Approximate values from a learned model for possibly hypothetical materials (not first-principles results)

ML-hybrid DFT (HSE06) predicts that Ba3In2WO9 [#25] has an estimated band-gap energy of 3.92 eV.

ML-DD-r2SCANH with spin-orbit coupling gives NbSe2Br2 [P-1] an estimated band-gap energy of 2.14 eV.

ML-hybrid DFT (HSE06) predicts that C11H8CdClN3S [#2] has an estimated band-gap energy of 3.26 eV.

ML-GW (G0W0 from r2SCAN) predicts that SrAlO3 [P-1] has an estimated band-gap energy of 6.60 eV.

ML-hybrid DFT (HSE06) gives HgInPTe [Cmmm] an estimated band-gap energy of 0.27 eV.

ML-hybrid DFT (HSE06) gives Cs2Sb(PO4)2 [#147] an estimated band-gap energy of 1.54 eV.

ML-hybrid DFT (HSE06) predicts that Rb2Na2AgIr2F15 [#4] has an estimated band-gap energy of 1.70 eV.

ML-hybrid DFT (HSE06) predicts that La3TiO6 [#73] has an estimated band-gap energy of 2.01 eV.

ML-hybrid DFT (HSE06) predicts that Ba3YRuO6 [R-3c] has an estimated band-gap energy of 1.93 eV.

ML-hybrid DFT (HSE06) gives La6CoGa3 [Cm] an estimated band-gap energy of 0.00 eV.

ML-hybrid DFT (HSE06) predicts that Rb2Cd2BrF5 [#26] has an estimated band-gap energy of 3.97 eV.

ML-hybrid DFT (HSE06) predicts that In2SiS5 [#6] has an estimated band-gap energy of 2.26 eV.

ML-hybrid DFT (HSE06) gives MnZn2 [#139] an estimated band-gap energy of 0.00 eV.

ML-hybrid DFT (HSE06) gives Mg2CoCr3S8 [#166] an estimated band-gap energy of 2.26 eV.

ML-G0W0 with spin-orbit coupling gives CdSe [Fm-3m] an estimated band-gap energy of 0.59 eV.

ML-hybrid DFT (HSE06) gives Cs6MnCuSn4Br21 [#166] an estimated band-gap energy of 0.18 eV.

ML-hybrid DFT (HSE06) predicts that BeCd3S4 [#215] has an estimated band-gap energy of 2.71 eV.

ML-hybrid DFT (HSE06) gives YSF [#166] an estimated band-gap energy of 3.57 eV.

ML-hybrid DFT (HSE06) gives BaDy2Te4 [Pnma] (remark: 4f levels left out) an estimated band-gap energy of 1.36 eV.

ML-hybrid DFT (HSE06) predicts that Rb2TlTiCl6 [#2] has an estimated band-gap energy of 2.60 eV.

ML-hybrid DFT (HSE06) predicts that Ba2ZnF7 [#15] has an estimated band-gap energy of 1.06 eV.

ML-hybrid DFT (HSE06) gives Ag2CdSnSeS3 [#8] an estimated band-gap energy of 1.12 eV.

ML-hybrid DFT (HSE06) gives Na2MnSe3 [C2/m] an estimated band-gap energy of 0.61 eV.

ML-G0W0 with spin-orbit coupling predicts that ordered Ba0.5Ca0.5O2 [#12] has an estimated band-gap energy of 5.58 eV.